Surrogate-model predictions

Calculations on the complex formed by indium on the gallium site and silicon on the nitrogen site in wurtzite GaN with ML-estimated HSE yield an E_bind (energy cost of separating the pair) for p-type limit, EF = Ev of 0.9 eV.

With ML-estimated HSE, we obtain for the complex formed by an aluminum monovacancy and a nitrogen self-interstitial in wurtzite AlN (P63mc) an E_bind (energy cost of separating the pair) for (V_{Al}-N_{i}) (q = 0) formed from V_{Al} (q = -1) + N_{i} (q = +1) of 4.18 eV.